Estimates, from a fitted model

compound | ML-estimated bulk modulus [gigapascals]
HfCu2.27Ag2.73 = 131
LaMn0.76Ga0.24O3 = 153
LiO6Ta2 = 148
Rb1.64Na0.36MgC2O6 (R-3m) = 52
C2Cl6MgNa2 = 17.7
Al0.14Fe0.86O2H = 138
Ga2Ru2Y = 131
P4Sn3 = 47.1